Rough figures, taken from calculations and perturbed at random

* polar orthorhombic hafnium oxide (Pca21, orthorhombic), Hf-site Si adjacent to Hf-site Mg: approximate HSE06 hybrid DFT (remark: the host may rearrange around Mg_Hf–Si_Hf(0); the host may rearrange around Mg_Hf(+1)) binding energy (energy released on pairing) for Fermi level at the host's own trapped hole's level 0.37 eV